| formula | space group | method | predicted electronic band gap [eV] |
|---|---|---|---|
| K3MnGa2O6(OH)4 | P-1, #2 | ML-GW (G0W0 from HSE06) | 4.09 |
| CoYHfS4 | P21/m, #11 | ML-hybrid DFT (HSE06) | 0.89 |
| Na2Hf3O6(O2) | P21/m | ML-hybrid DFT (HSE06) | 4.85 |
| Cu3RuF8 | C2, #5 | ML-hybrid DFT (HSE06) | 0.11 |